Machine-learning estimates for materials that may not exist (not simulated directly)

hexagonal WS₂(0001)/antiferroelectric PbZrO₃(100) interface by ML-r2SCAN+rVV10 with HSE06 band edges -> valence-band offset (WS₂ minus PbZrO₃) 0.01 eV
F-43m InP(100) on P42/mnm SnO2(101) by ML-r2SCAN+rVV10 with HSE06 band edges -> valence-band offset (InP minus SnO₂) 2.35 eV
tetragonal AgInSe₂(101)/orthorhombic Gd₃GaO₆(110) interface by ML-r2SCAN+rVV10 with HSE06 band edges (remark: 4f levels left out) -> valence-band offset (AgInSe₂ minus Gd₃GaO₆) 1.68 eV
hexagonal Na₃Sb(0001)/trigonal BaMg₂P₂(101̄1) interface by ML-r2SCAN+rVV10 with HSE06 band edges -> valence-band offset (Na₃Sb minus BaMg₂P₂) 0.55 eV
R-3m YOF(0001) on P2/c ScNbO4(110) by ML-r2SCAN+rVV10 with HSE06 band edges -> valence-band offset (YOF minus ScNbO₄) 0.16 eV
cubic ZrO₂(110)/cubic InAs(110) interface, coincidence cell 3 by ML-r2SCAN+rVV10 with HSE06 band edges -> valence-band offset (ZrO₂ minus InAs) -2.93 eV
tetragonal GeO₂(100)/rhombohedral NaYS₂(0001) interface by ML-r2SCAN+rVV10 with HSE06 band edges -> valence-band offset (GeO₂ minus NaYS₂) -3.57 eV
orthorhombic Ca₂SnO₄(101)/wurtz-stannite AgCd₂GaS₄(100) interface by ML-r2SCAN+rVV10 with HSE06 band edges -> valence-band offset (Ca₂SnO₄ minus AgCd₂GaS₄) -1.34 eV
M-GdNbO₄(110)/cubic Si(110) interface by ML-r2SCAN+rVV10 with HSE06 band edges (remark: 4f levels left out) -> valence-band offset (GdNbO₄ minus Si) -3.36 eV
tetragonal RbAlF₄(001)/ferroelectric orthorhombic HfO₂(100) interface by ML-r2SCAN+rVV10 with HSE06 band edges -> valence-band offset (RbAlF₄ minus HfO₂) 1.13 eV
half-Heusler NdPdBi(110)/trigonal SiO₂(101̄0) interface by ML-r2SCAN+rVV10 with HSE06 band edges (remark: 4f levels left out) -> valence-band offset (NdPdBi minus SiO₂) 4.70 eV
rhombohedral RbHoSe₂(0001)/double perovskite Ca₃WO₆(101̄) interface by ML-r2SCAN+rVV10 with HSE06 band edges (remark: 4f levels left out) -> valence-band offset (RbHoSe₂ minus Ca₃WO₆) 3.68 eV
tetragonal BaSe₃(100)/orthorhombic LaAsTe(101) interface by ML-r2SCAN+rVV10 with HSE06 band edges -> valence-band offset (BaSe₃ minus LaAsTe) -1.05 eV
α-CaF₂(111)/cubic ZnS(110) interface by ML-r2SCAN+rVV10 with HSE06 band edges -> valence-band offset (CaF₂ minus ZnS) -4.02 eV
Pnnm FeSe2(101) on Pnma Sb2Se3(100), fit 2 by ML-r2SCAN+rVV10 with HSE06 band edges -> valence-band offset (FeSe₂ minus Sb₂Se₃) 0.30 eV
cubic TiCoSb(100)/half-Heusler LiAlSi(110) interface by ML-r2SCAN+rVV10 with HSE06 band edges -> valence-band offset (TiCoSb minus LiAlSi) -0.72 eV
rhombohedral Bi₄Te₃(101̄4)/cubic BAs(110) interface by ML-r2SCAN+rVV10 with HSE06 band edges -> valence-band offset (Bi₄Te₃ minus BAs) 0.26 eV
trigonal Pd₃P₂S₈(0001)/antiferroelectric PbZrO₃(011) interface by ML-r2SCAN+rVV10 with HSE06 band edges -> valence-band offset (Pd₃P₂S₈ minus PbZrO₃) -0.82 eV
cubic RbCl(100)/hexagonal InN(112̄0) interface by ML-r2SCAN+rVV10 with HSE06 band edges -> valence-band offset (RbCl minus InN) -2.79 eV
cubic KCl(100)/orthorhombic SnS(100) interface by ML-r2SCAN+rVV10 with HSE06 band edges -> valence-band offset (KCl minus SnS) -2.72 eV
cubic CdSe(110)/B3 BeTe(110) interface by ML-r2SCAN+rVV10 with HSE06 band edges -> valence-band offset (CdSe minus BeTe) -0.85 eV
hexagonal MoS₂(0001)/tetragonal CuAlSe₂(110) interface by ML-r2SCAN+rVV10 with HSE06 band edges -> valence-band offset (MoS₂ minus CuAlSe₂) 0.27 eV
rhombohedral ZnSnF₆(112̄0)/cubic pyrochlore Ca₂Ta₂O₇(100) interface by ML-r2SCAN+rVV10 with HSE06 band edges -> valence-band offset (ZnSnF₆ minus Ca₂Ta₂O₇) -4.35 eV
Fm-3m SrS(100) on P21/m HfSe3(101) by ML-r2SCAN+rVV10 with HSE06 band edges -> valence-band offset (SrS minus HfSe₃) -0.60 eV